Estimated by a model fitted to DFT

orthorhombic disilicon dinitride oxide (110) covered by hexagonal ruthenium (0001) / ML-predicted r2SCAN+rVV10 (remark: this method failed a lab check: work of separation) / work per unit area to separate the interface into two free surfaces: 2.38 J/m^2
gallium selenide (0001) (P6_3/mmc) covered by fcc copper (111) / ML-predicted r2SCAN+rVV10 (remark: this method failed a lab check: work of separation) / work per unit area to separate the interface into two free surfaces: 0.59 J/m^2
cubic barium magnesium tungstate (100) covered by orthorhombic Zr3AlN (001) / ML-predicted r2SCAN+rVV10 (remark: this method failed a lab check: work of separation) / work per unit area to separate the interface into two free surfaces: 2.6 J/m^2
hexagonal Ru2B3 (10-11) covered by pyrite-type palladium diarsenide (100) / ML-predicted r2SCAN+rVV10 / work per unit area to separate the interface into two free surfaces: 2.52 J/m^2
orthorhombic copper germanium telluride (121) covered by hexagonal LaZn5 (0001) / ML-predicted r2SCAN+rVV10 / work per unit area to separate the interface into two free surfaces: 1.64 J/m^2
Pm-3n Nb3Pt(110) on Fm-3m LiCl(100) / ML-predicted r2SCAN+rVV10 (remark: this method failed a lab check: work of separation) / work per unit area to separate the interface into two free surfaces: 0.75 J/m^2
scheelite-type SrZnF4 (112) covered by hexagonal cadmium (0001) / ML-predicted r2SCAN+rVV10 (remark: this method failed a lab check: work of separation) / work per unit area to separate the interface into two free surfaces: 0.42 J/m^2
cubic magnesium ditelluride (110) covered by α-MoGe2 (001) / ML-predicted r2SCAN+rVV10 (remark: this method failed a lab check: work of separation) / work per unit area to separate the interface into two free surfaces: 1.62 J/m^2
Pnma Sr2Sn(001) on Cmce Bi2TeO6(110) / ML-predicted r2SCAN+rVV10 / work per unit area to separate the interface into two free surfaces: 2.55 J/m^2
stannite Cu2CdGeTe4 (110) covered by CsCl-type TmTl (110) / ML-predicted r2SCAN+rVV10 (remark: this method failed a lab check: work of separation) / work per unit area to separate the interface into two free surfaces: 1.51 J/m^2
hexagonal vanadium aluminum carbide (0001) covered by hexagonal thulium (0001) / ML-predicted r2SCAN+rVV10 / work per unit area to separate the interface into two free surfaces: 3.67 J/m^2
cubic zirconia (110) covered by rhombohedral Sb2Te2Se (0001) / ML-predicted r2SCAN+rVV10 / work per unit area to separate the interface into two free surfaces: 0.45 J/m^2
fcc copper (100) covered by cubic Ni3Ge (111) / ML-predicted r2SCAN+rVV10 / work per unit area to separate the interface into two free surfaces: 3.44 J/m^2
tetragonal bismuth oxybromide (001) covered by hcp osmium (10-10) / ML-predicted r2SCAN+rVV10 (remark: this method failed a lab check: work of separation) / work per unit area to separate the interface into two free surfaces: 0.56 J/m^2
rock-salt neodymium monotelluride (100) covered by hexagonal titanium monoselenide (10-10) / ML-predicted r2SCAN+rVV10 / work per unit area to separate the interface into two free surfaces: 0.85 J/m^2
rhombohedral titanium(III) oxide (0001) covered by fcc platinum (111) / ML-predicted r2SCAN+rVV10 / work per unit area to separate the interface into two free surfaces: 3.31 J/m^2